Approximate values: calculated results with some random noise added.

Approximate r2SCAN+rVV10 predicts the work of separation W_sep for lithium niobate-type LiNbO3(11−20) with an Au(111) overlayer (remark: this method failed a lab check: a work of adhesion's change between two substrates) to be about 0.54 J m-2.
Within the approximate r²SCAN approximation, the maximum E_saddle among steps that move the dopant for vacancy-mediated chlorine diffusion on the sulfur sublattice in bulk 2H-WS2 (q = +1) (remark: At the highest saddle the closed shell isn't the lowest electronic state) takes the value about 2.48 eV.
The (2+/+) double donor level above the valence band obtained with approximate r²SCAN for a carbon atom occupying an aluminum lattice site (C_Al) in α-Al2O3 is about -0.25 eV.
The E_bind for (B_C-Si_C) (q = +1) formed from B_C (q = 0) + Si_C (q = +1) (positive = bound) obtained with approximate r²SCAN for a boron atom occupying a carbon lattice site next to antisite silicon on the carbon sublattice (B_C–Si_C) in 4H-SiC is 1.6 eV.
